Learned estimates of DFT results (not simulated directly):

Crystal; Symmetry; System; Functional; Remark; Result
amorphous Al44Sb40Ta16 oxynitride with 37% N; -; -; an ML model of a learned potential; -; mass density ρ_m 5.14 g/cm3
Re2P/AlGaN2(000-1) stack; -; -; ML-DFT-r2SCAN; -; interfacial energy 2.19 J m⁻²
OsB2 on ZnSe(110); -; -; ML-r²SCAN with HSE06 band edges; this method failed a lab check; n-type barrier height 0.72 eV
MoSi2N4 monolayer/Mo(100); -; -; ML-r²SCAN+rVV10; -; work of adhesion W_adh for rigid separation 1.06 J m⁻²
Hf4ON; P2_1/c; (110) surface; ML-r²SCAN+rVV10; -; WF 3.61 eV
TiO2(101) (P4_2/mnm) covered by Na(100); -; -; ML-r²SCAN+rVV10; this method failed a lab check; work of separation 1.03 J m⁻²
Tm2FeW; P-3m1; -; ML-r²SCAN+rVV10; -; ΔE_f 0.12 eV per atom
Zr3Fe; R-3c; (01-12) surface; ML-DFT-r2SCAN; -; surface energy 1.68 J m⁻²
CuZr5Ge3; P6_3/mcm; (10-10) surface; ML-DFT-r2SCAN; -; WF 4.32 eV
LaBi3; Cmcm; (111) surface; ML-DFT-r2SCAN; -; WF 3.82 eV
V2PbSrO8; P-1; -; ML-r²SCAN+U; -; bulk modulus B 67 GPa
SrAgTaS4; P21/m; -; ML-r²SCAN+rVV10; -; hole effective mass 1.41 m₀
Al2MgSiSb2As2; P4mm; (110) surface; ML-DFT-r2SCAN; -; r²SCAN adsorption energy of F -1.51 eV
a-Ge0.6Al0.4O1.1N0.47–GaN interface; -; -; ML-r²SCAN with hybrid band edges; "a learned potential made the glass; this method failed a lab check"; band offset CBM(Ge0.6Al0.4O1.1N0.47) − CBM(GaN) 1.24 eV
Ba3O2(O2); C2/m; -; ML-DFT-HSE06; -; high-frequency dielectric constant 3.55
SrPoO3; P2_12_12_1; strontium antisite on the oxygen site, in the growth that favours it most; ML-r²SCAN with HSE06 band edges; further charges may be stable; defect formation energy at mid-gap 3.96 eV
Cu3CrTi11Ge5; C2/c; -; ML-DFT-r2SCAN; -; orientation-averaged linear expansion coefficient α(300 K) 10.1 ×10⁻⁶ K⁻¹
ZnSr2GeSi2; Fmmm; -; ML-DFT-r2SCAN; -; room-temperature resistivity 57 μΩ·cm
Al72RuCu23; P-6m2; -; ML-DFT-r2SCAN; -; estimated band gap E_g 0.00 eV
CuY2NaSe4; Cmcm; -; ML-HSE06 with spin-orbit coupling; -; estimated band gap E_g 1.61 eV
AuCu3Cs4Si4S12; C2; -; ML-DFT-HSE06; -; high-frequency dielectric constant 3.99
HfSrS3; Cmc2_1; -; ML-DFT-r2SCAN; -; high-frequency dielectric constant 6.69
ZnHgLa; P6_3mc; -; ML-DFT-r2SCAN; -; shear elastic modulus 28.3 GPa
Rh9Ir3Co9Ga7Y14; P2; -; ML-DFT-r2SCAN; -; estimated band gap E_g 0.00 eV